(Po,Rb)O_x-inserted amorphous SiO₂/HfO₂ (inserted cations: 50% Po, 50% Rb); ML-r2SCAN meta-GGA (remark: a learned potential made the glass; this method failed a lab check; the HfO2 is largely crystalline); gate threshold voltage shift -1.51 V
K₃Eu(AsO₄)₂ [P-3m1]; ML-r2SCAN meta-GGA; effective mass of holes 8 m0
HgIn4P4S [R3m], As on S's site; ML-r2SCAN+rVV10 with HSE06 band edges (remark: further charges may be stable); transition level ε(0/-) measured from the VBM 0.1 eV
CuTe3 [Im-3m]; ML-vdW-DF-cx; estimated band-gap energy 0.0 eV
YNdScIrO₆(101) surface [P-4]; ML-r2SCAN meta-GGA (remark: 4f levels left out); IP 3.7 eV
NbAu₂ [I4/mmm]; ML-DFT (PBEsol); intrinsic resistivity at 300 K 12 uOhm cm
MgZrNi2Sb2 [I-42d]; ML-r2SCAN meta-GGA; formation energy from the elements -0.7 eV per atom
In0.125Ga0.875As0.625Sb0.375/Al0.375Ga0.625Sb on In0.75Al0.25As(001); ML-HSE06 with spin–orbit coupling (remark: this method failed a lab check); barrier height for holes going from In₀.₁₂₅Ga₀.₈₇₅As₀.₆₂₅Sb₀.₃₇₅ to Al₀.₃₇₅Ga₀.₆₂₅Sb -0.2 eV
boron arsenide (110)/Ta₂AlC interface; ML-r2SCAN meta-GGA; interfacial energy σ 0.8 J m-2
Cu2Zn [Fm-3m], (110) surface; ML-r2SCAN meta-GGA; WF 4.6 eV
β-Al₀.₅In₀.₂₅Ga₁.₂₅O₃–β-Ga₀.₅Al₁.₅O₃ heterointerface (substrate: β-Ga₂O₃(010)); an ML model of a dielectric-dependent hybrid with spin–orbit coupling (remark: this method failed a lab check); barrier height for electrons going from β-Al₀.₅In₀.₂₅Ga₁.₂₅O₃ to β-Al₁.₅Ga₀.₅O₃ 1.2 eV
strontium fluoride(331) surface [Fm-3m], from the bulk band edges; ML-HSE06 hybrid DFT; IP 8.7 eV
Li₁₅ZnIn₄Ge₃TeP₁₃ [R3m]; ML-r2SCAN meta-GGA; ε_s 15
Cs₂PtAl₂ [Immm]; ML-r2SCAN meta-GGA; intrinsic resistivity at 300 K 52 uOhm cm
a-Al₃₃Ga₂₈As₁₆Te₂₃ (at.%); an ML model of a learned potential; ρ_mass 4.5 g/cm^3
Be₂TeSe [P-4m2], Te-on-Be antisite defect (Te(Be)); ML-r2SCAN+rVV10 with HSE06 band edges (remark: further charges may be stable); transition level ε(+/0) measured from the VBM 0.8 eV
K₃Li₂PtF₉ [P-3m1]; ML-r2SCAN meta-GGA; bulk modulus K 48 GPa
rhombohedral LaCuO₂(01-12) covered by orthorhombic Cu₃Sn(100); ML-r2SCAN+rVV10 with HSE06 band edges (remark: this method failed a lab check); n-type SBH 1.7 eV
interface between tin(100) and rhodium silicide (001) (FeSi type); ML-r2SCAN+rVV10 (remark: this method failed a lab check); work of interfacial separation per unit area 1.6 J m-2
tetragonal K₂HgO₂(001) covered by cubic platinum(100); ML-r2SCAN+rVV10 with HSE06 band edges (remark: this method failed a lab check); n-type SBH 2.6 eV
V₃NiP₂ [Pmn2₁], vanadium vacancy diffusion, path: the easiest; ML-r2SCAN on a learned potential's paths; migration energy 2.1 eV
CuCdCr₄S₈ [P4mm]; ML-r2SCAN meta-GGA; bulk modulus K 89 GPa
Sr₅Ga₅Si(11-20) surface [P-6m2]; ML-r2SCAN meta-GGA; E_surf 0.7 J m-2
H₇C₄N₂ClO₃ [Cc]; ML-r2SCAN+rVV10; formation energy from the elements -0.5 eV per atom